We used a machine-learned model to estimate what the named method would give for every value below; these are not calculations or measurements. Some random noise has been added.

Modelling germanium containing one Ga atom in place of a host Ge atom and interstitial Cu as nearest neighbours with surrogate HSE06, one finds that the binding energy (energy released when two neutral defects form a neutral pair) is 0.9 eV.
Modelling Mo2N(001) (anti-anatase structure) covered first with N impurities at 1.1e15 cm⁻² and then with Re(0001) (remark: not checked against measurements) with surrogate r2SCAN, one finds that the relaxed adhesion energy (work per area to split the interface, minimized over which surface keeps the impurity) is about 3.3 J/m2.
Result for the first-neighbour pair formed by Pt on the Si sublattice and the N monovacancy in Si3N4 (P63/m) (remark: all defects neutral), surrogate HSE06 level, pairwise binding energy: 6.1 eV.
The surrogate HSE06 pair binding energy (neutral charge states, negative if unbound) for a complex of an adsorbed Mo atom and the V_W defect at nearest-neighbour separation in monolayer WS2 is about 7.3 eV.
Turning to the Cu(001)/B-ended aluminium diboride-type TiB2(0001) interface with a sheet density of 8.8e14 H atoms per cm² (remark: not checked against measurements), the surrogate r2SCAN relaxed film-substrate work of separation amounts to 1.7 J/m².
